Predictions of a model fitted to DFT.

ML-r2SCAN gives the (122) face of intermetallic SrLaPt$_2$ (Amm2, orthorhombic) a work function of 2.76 eV. ML-r2SCAN gives the (103) face of YSc₂AuN (P4/mmm) a work function of 2.85 eV. ML-r2SCAN predicts that the (110) face of strontium tin phosphide (SrSnP) (P4/nmm, tetragonal) has a work function of 3.51 eV. ML-r2SCAN+rVV10 gives the (0001) surface of Zn2Re2N3 (P-6m2) a work function of 4.36 eV. ML-r2SCAN gives the (0001) face of intermetallic Pd$_2$InBi$_3$ (P-3m1, trigonal) a work function of 4.13 eV. ML-r2SCAN predicts that the (10-11) surface of CrNbTe2 (P63/mmc) has a work function of 4.24 eV. ML-r2SCAN gives the (105) face of intermetallic Ce$_2$Rh$_2$Zn (Immm, orthorhombic) a work function of 2.99 eV. ML-r2SCAN gives the (01-11) face of scandium zinc boride (ScZnB) (P-3m1, trigonal) a work function of 3.54 eV. ML-r2SCAN+rVV10 gives the (112) surface of Cr2Ni13 (P-1) a work function of 5.04 eV. ML-r2SCAN gives the (101) face of intermetallic Sc$_2$Rh$_3$Zn (Cmcm, orthorhombic) a work function of 3.97 eV. ML-r2SCAN+rVV10 predicts that the (01-11) face of ZnGe$_2$P$_2$ (P-3m1, trigonal) has a work function of 4.76 eV. ML-r2SCAN gives the (331) surface of Hf3Cr (Fm-3m) a work function of 3.78 eV. ML-r2SCAN+rVV10 gives the (111) face of indium tungsten nitride (InWN$_2$) (Pnma, orthorhombic) a work function of 4.19 eV. ML-r2SCAN+rVV10 predicts that the (110) face of Y$_3$Si$_2$GeIr$_4$Rh$_2$ (Cm, monoclinic) has a work function of 3.49 eV. ML-r2SCAN predicts that the (31-1) surface of Ba2Pd6Bi (C2/m) has a work function of 3.30 eV. ML-PBEsol predicts that the (10-17) face of Nb$_2$Co$_2$Rh$_2$CN (R-3m, rhombohedral) has a work function of 4.39 eV. ML-r2SCAN predicts that the (111) face of intermetallic Th$_5$Os$_2$Au$_2$ (Cmce, orthorhombic) has a work function of 3.10 eV. ML-r2SCAN predicts that the (111) face of intermetallic TiNbPt$_2$ (Cmmm, orthorhombic) has a work function of 4.43 eV. ML-r2SCAN predicts that the (001) face of intermetallic Sc$_6$Rh$_2$Au (Immm, orthorhombic) has a work function of 3.08 eV. ML-r2SCAN predicts that the (10-1) face of intermetallic Rh$_2$Zn$_5$ (C2/c, monoclinic) has a work function of 4.31 eV. ML-r2SCAN gives the (111) face of magnesium bismuth nitride (Mg$_7$Bi$_3$N$_2$) (Cmmm, orthorhombic) a work function of 4.17 eV. ML-r2SCAN predicts that the (133) face of strontium rhodium platinum boride (Sr$_2$Rh$_4$PtB$_4$) (Fmmm, orthorhombic) has a work function of 3.52 eV. ML-r2SCAN+rVV10 gives the (010) surface of CuPtBiSe2 (Cmc21) a work function of 4.96 eV. ML-r2SCAN predicts that the (100) surface of Li2TaTl (Cmcm) has a work function of 2.97 eV.